LaY5W4Ir2O24 [P2] by ML-GGA-PBEsol -> predicted band gap 1.07 eV
(102)-oriented ZnSmSbO surface [#129], from the bulk band edges by ML-HSE (remark: 4f levels left out) -> ionization potential 3.95 eV
AlMgSr₂O₄F [#147] by ML-r²SCAN -> electron effective mass 0.44 m_e
InSr₂Ge [#38], neutral Ge vacancy (V_Ge), under germanium-rich conditions by ML-r²SCAN -> formation energy 2.10 eV
Sr4Er4Sc4IrPt7 [P1] by ML-r²SCAN (remark: 4f levels left out) -> predicted band gap 0.00 eV
Hf₂Ni on a Si(001) substrate, with Ag segregated at the interface by ML-r²SCAN -> interface energy 0.08 J/m²
CuAu(101) in contact with GeO₂(110) (rutile type) by ML-r2SCAN+rVV10 with HSE06 band edges -> electron barrier 0.52 eV
In₀.₁₈₇₅Al₀.₆₈₇₅Ga₀.₁₂₅N/InGaN (In fraction 0.0625) on a (101̄0) ZnO substrate by ML-HSE06+SOC (remark: this method failed a lab check) -> electron barrier from the first layer into the second -0.35 eV
Zn₃Ag₂RhZr₃ [#189] by ML-r²SCAN -> plasma frequency 3.09 eV
GaAl₇YLa₇O₂₄ [#148], absolute temperature 300 K by ML-r²SCAN -> isotopically pure lattice thermal conductivity 4.2 W/(m K)
(112̄1)-oriented Ga₃Ca₃Ge₂AsO₁₄ surface [#150] by ML-r²SCAN -> ionization potential 6.40 eV
Co₃Ni₂Si [#65] by ML-r²SCAN -> formation energy -0.16 eV/atom
(001)-oriented Pt₆GaSi surface [#123] by ML-BEEF-vdW, on RPBE's structures -> adsorption energy of C by BEEF-vdW 2.20 eV
LaScO₃/CaSnO₃ on a (001) LaYO₃ substrate by an ML model of a dielectric-dependent hybrid+SOC (remark: this method failed a lab check) -> hole barrier from the first layer into the second 0.60 eV
HoTi₂Si₂SbPt₃ [#113], Mn replacing Ti (Mn_Ti) by ML-HSE (remark: further charges may be stable; 4f levels left out) -> transition level above valence band (+1/0) 0.01 eV
amorphous SiO₂/HfO₂ with a mixed-oxide dipole layer (50% Y, 50% Zr) by ML-r²SCAN (remark: a learned potential made the glass; this method failed a lab check; the HfO2 is largely crystalline) -> threshold shift -0.230 V
Tl(0001) in contact with β-YF3-type YF₃(010) by ML-r2SCAN+rVV10 (remark: this method failed a lab check) -> work of separation 0.28 J/m²
amorphous Ho0.7Ti0.3O1.2N0.3 on 4H-SiC by ML-r2SCAN with hybrid band edges (remark: a learned potential made the glass; this method failed a lab check; 4f levels left out) -> electron barrier -0.20 eV
(110)-oriented BiCaLi surface [#216] by ML-r2SCAN+rVV10 -> ionization potential 4.05 eV
CsLiBe2I4Cl2 [P1] by ML-r2SCAN+rVV10 -> electron effective mass 0.59 m_e
Tl₂PbSe₂O₈ [#166] by ML-G0W0 with spin-orbit coupling -> predicted band gap 5.29 eV
CoLa₄LiO₈ [#65] by ML-r2SCAN+U -> shear modulus 79 GPa
TiAl on Si(111), with segregated H by ML-r2SCAN with HSE06 band edges (remark: this method failed a lab check) -> electron barrier 0.33 eV
Sr₃Fe gate electrode on a-HfO₂ by ML-r²SCAN (remark: a learned potential made the glass; this method failed a lab check) -> effective work function 3.24 eV